Estimated by a model fitted to DFT

- monoclinic HfO2 (P21/c), vacancy on the Hf sublattice and substitutional In on the Hf site on neighbouring sites: estimated HSE06 charge-neutral pair binding energy 0.8 eV
- rock-salt MgO, Sn_Mg-H_i pair: estimated HSE06 (remark: shallow levels aren't counted) energy of the +3/+1 transition above the valence band top 3.42 eV
- wurtzite GaN (P63mc), H_i defect next to interstitial Co: ML-estimated HSE06 (remark: shallow levels aren't counted) location of ε(+2/0) above the valence band edge 2.25 eV
- zinc-blende InP, Na_In substitutional defect as a nearest neighbour of interstitial Na: ML-predicted HSE06 binding energy (positive if they attract) (Na_In(-2) + Na_i(+1) → Na_In–Na_i(-1)) 0.88 eV
- corundum (Al2O3), Sc on Al's site next to interstitial O: surrogate HSE06 charge-neutral pair binding energy 0.6 eV
- monoclinic ZrO2, 1NN complex of Ba at a site normally held by Zr with the Sr-on-Zr substitution: ML-HSE06 binding energy when E_F lies at the host's own trapped hole's level 0.5 eV
- monoclinic Ga2O3, Zr on the Ga site next to an extra, interstitial Fe atom: ML-estimated HSE06 (remark: shallow levels aren't counted) +3/+2 charge-state transition energy above the VBM 1.72 eV